At the ML-HSE level, a-Si-Y-Al-La-O (cation ratio Si:Y:Al:La = 30:25:25:20) (remark: a learned potential made the glass) shows a predicted energy gap including band tails of 5.59 eV.
At the ML-DD-RSH-CAM level, N on the S site in BaGdAgSe2S in Cmcm (remark: further charges may be stable) shows a (0/-) CTL above the VBM of 0.45 eV.
According to ML-r²SCAN+rVV10 with HSE06 band edges, the PdBi2/1L-BiOI junction (remark: this method failed a lab check) has an electron barrier height of -0.48 eV.
According to ML-r²SCAN, strontium gallium zirconium oxide (SrGa2ZrO6) in P-1 has a predicted band-gap energy of 4.23 eV.
According to ML-r²SCAN+rVV10, a (10-10) slab of praseodymium cobalt iodide (Pr2Co2I) in P63/mmc has a work function of 3.25 eV.
At the ML-r²SCAN+U and HSE06 level, Ba2CoMoO6 in P-1 shows a low-frequency dielectric constant of 24.9.
At the ML-r²SCAN level, Nb solute in Mo at 450 K shows a Gibbs energy of GB segregation of -0.16 eV.
According to ML-r²SCAN, tantalum nickel arsenide (TaNi7As2) in I4/mmm has a ħω_p of 3.07 eV.
At the ML-r²SCAN level, crystalline Hf3WN4 on amorphous ZrO2 with 4.5 O/nm² between them (remark: a learned potential made the glass) shows an unrelaxed work of adhesion of 5.53 J m-2.
According to ML-r²SCAN+U+rVV10, CuReSe4 in Pnma has a compression modulus of 25.6 GPa.
At the ML-r²SCAN level, a (011) slab of OsIn2 intermetallic in Fddd shows a surface energy of 1.11 J m-2.
According to ML-r²SCAN, quasi-harmonic to first order, KTl3Ga4 in Cmcm has an average linear CTE at 300 K (r2SCAN) of 24.7 ppm/K.
According to ML-r²SCAN+rVV10 with HSE06 band edges, interstitial In in In2S3 in Pnma (in the growth that favours it most) (remark: further charges may be stable) has a formation energy with the Fermi level at midgap of -0.07 eV.
At the ML-r²SCAN+rVV10 level, amorphous Al96Te4 oxynitride with 50% N (remark: a learned potential made the glass) shows a density of 3.29 g cm⁻³.
According to ML-r²SCAN+rVV10, amorphous Ta90Zn10 oxide (remark: a learned potential made the glass) has a Young modulus of 93 GPa.
According to ML-r²SCAN, Ir in Ni at 750 K has a Gibbs energy of GB segregation of -0.21 eV.